Machine-learned estimates follow: all values approximate what the named method would give, and none is a calculation or measurement. Some random noise has been added.

The segregation energy (best interface site versus semiconductor bulk, negative values favour pile-up) that ML-predicted r2SCAN assigns to an interstitial Ag atom placed at the a-Nb₂O₅-on-Si(001) interface (remark: an idealized interface; a learned potential made the glass) is -2.03 eV.
As for Na at an interstitial site at the interface of CaGe (CrB type) on Si(001) (remark: an idealized interface), the interface segregation energy (referenced to the dopant inside the semiconductor, negative if the best interface site attracts it) with ML-predicted r2SCAN comes out at -0.8 eV.
In the case of substitutional B located at the SiGe(110)/Ti (hcp) boundary (remark: an idealized interface), the minimum segregation energy (interface minus semiconductor interior, at the most favourable site) from ML-predicted r2SCAN is about -1.3 eV.
Density functional theory with ML-predicted r2SCAN puts the segregation energy per dopant atom for a substitutional Be atom at the interface between Pd and Si(110) (remark: an idealized interface) at -1.86 eV.
ML-predicted r2SCAN segregation energy (best interface site versus semiconductor bulk, negative values favour pile-up) for an interstitial Ni atom at the boundary between Si(110) and a film of Cd (remark: an idealized interface): about -0.30 eV.
The table lists the ML-predicted r2SCAN interfacial dopant segregation energy for an interstitial Cu atom sitting between the Hf₅Ge₃ film and the Si(111) surface (remark: an idealized interface) as -1.6 eV.
Question: For an interface between W₅Si₃ and Si(111) containing one Al atom in an interstitial position (remark: an idealized interface), what is the segregation energy (best interface site versus semiconductor bulk, negative values favour pile-up) in ML-predicted r2SCAN? Answer: -2.1 eV.
For a system consisting of the H_i defect at the junction of a-Ta₀.₉Nb₀.₁O₂.₅ and Si(001) (remark: an idealized interface; a learned potential made the glass), the ML-predicted r2SCAN solute segregation energy (energy with the dopant at its preferred interface site less that with it in the semiconductor) is -0.82 eV.
We consider an extra B atom between lattice sites at the plane of contact between HfGe and Si(111) (remark: an idealized interface), for which the ML-predicted r2SCAN segregation energy is -4.2 eV.
With ML-predicted r2SCAN, the segregation energy for a single Mo interstitial placed at the a-SrO-on-SiGe(001) interface (remark: an idealized interface; a learned potential made the glass) is about -0.54 eV.
Turning to an extra vanadium atom between lattice sites at the interface between Zr₂Cu and Si(001) (remark: an idealized interface), the ML-predicted r2SCAN segregation energy (dopant energy at the best interface site minus that inside the semiconductor) amounts to -1.7 eV.
In this work, the segregation energy per dopant atom for S at an interstitial site at an interface site in the CuTe/Si(110) stack (remark: an idealized interface) at the ML-predicted r2SCAN level is -2.8 eV.
For a system consisting of an extra S atom between lattice sites at the interface between Y₅Ge₃ and Ge(111) (remark: an idealized interface), the ML-predicted r2SCAN solute segregation energy (energy with the dopant at its preferred interface site less that with it in the semiconductor) is -5.4 eV.
Note on a single Sn atom replacing Si where ScNiSi meets Si(001) (remark: an idealized interface): segregation energy (negative when the best interface site is more stable than a site inside the semiconductor) with ML-predicted r2SCAN is -0.54 eV.
